Machine-learning estimates, not calculations

{"formula": "Pm-3m Pd3Sn(111)/Fm-3m K2Te(111) interface", "xc": "ML-predicted r2SCAN+rVV10", "remark": "this method failed a lab check: work of separation", "ideal work of separation (W_sep) [J m⁻²]": 0.7}
{"formula": "P63/mmc Lu(0001) on P-3m1 CaMg2N2(10-11)", "xc": "ML-predicted r2SCAN+rVV10", "remark": "this method failed a lab check: work of separation", "ideal work of separation (W_sep) [J m⁻²]": 1.5}
{"formula": "Im-3m Li(110)/Fd-3m C(100) interface", "xc": "ML-predicted r2SCAN+rVV10", "remark": "this method failed a lab check: work of separation", "ideal work of separation (W_sep) [J m⁻²]": 2.8}
{"formula": "P-4m2 AlInP2(100) [zincblende (110)] on Fm-3m Rb2TeCl6(110)", "xc": "ML-predicted r2SCAN+rVV10", "ideal work of separation (W_sep) [J m⁻²]": 0.8}
{"formula": "Fm-3m Pd(111)/Pm-3n V3Si(110) interface", "xc": "ML-predicted r2SCAN+rVV10", "ideal work of separation (W_sep) [J m⁻²]": 5.1}
{"formula": "W(110) on PbF2(111) (fluorite structure)", "xc": "ML-predicted r2SCAN+rVV10", "remark": "this method failed a lab check: a work of adhesion's change between two substrates", "separation work [J m⁻²]": 1.1}
{"formula": "Fm-3m TiC(100)/P-4m2 HgCdTe2(100) [zincblende (110)] interface", "xc": "ML-predicted r2SCAN+rVV10", "remark": "this method failed a lab check: work of separation", "ideal work of separation (W_sep) [J m⁻²]": 0.5}
{"formula": "Cmcm NiB(111)/Fm-3m CaF2(110) interface", "xc": "ML-predicted r2SCAN+rVV10", "remark": "this method failed a lab check: work of separation", "ideal work of separation (W_sep) [J m⁻²]": 0.5}